Estimates only: a machine-learned model predicted what each named method would give, and no value below is a calculation or measurement. Some random noise has been added.

Note on the Sb_Si-Li_i associate in zinc-blende SiGe (ordered mixed crystal): binding energy (positive if they attract) (between neutral defects) with ML-HSE06 is about 0.2 eV.
Note on a Cd-for-B substitution next to an Ag-for-B substitution in h-boron nitride: binding energy (positive if they attract) (between neutral defects) with ML-HSE06 is 1.4 eV.
For the pair binding strength (energy by which the neutral pair lies below its separate neutral constituents) of the first-neighbour pair formed by the S_Se substitutional defect and one As atom in place of a host Mo atom in single-layer molybdenum diselenide, ML-HSE06 yields 0.7 eV.
With ML-HSE06, the complex binding energy for neutral defects (positive if bound) for a N_Ge-B_Ge pair in diamond-cubic germanium is 0.4 eV.
Modelling the PtSn/silicon (111) heterointerface hosting a single N interstitial (remark: an idealized interface) with ML-r2SCAN, one finds that the segregation energy (best interface site versus semiconductor bulk, negative values favour pile-up) is -1.38 eV.
Our ML-r2SCAN+rVV10 estimate of the relaxed film-substrate work of separation for an overlayer of nickel monoaluminide (110) on hafnium disilicide (101) (C49 type) with 6.7 F atoms per square nanometre at the buried interface (remark: this method has passed no lab check, and failed one on pairs that react) is 1.5 J/m^2.
At the ML-r2SCAN level, the bulk-to-interface transfer energy (dopant energy at the best interface site minus that in the semiconductor) for the HfIr$_3$/silicon (111) interface with an extra Li atom between lattice sites (remark: an idealized interface) is -0.9 eV.
Question: For a single Bi atom replacing Si at the tantalum digermanide/silicon (100) interface (remark: an idealized interface), what is the segregation energy (energy change on moving the dopant from inside the semiconductor to its most stable interface site) in ML-r2SCAN? Answer: -0.62 eV.
Entry for the Ta-Co pair (Taᵢ–Coᵢ) in zinc-blende CdTe: ML-HSE06 binding energy (positive if they attract) (between neutral defects) = 2.5 eV.
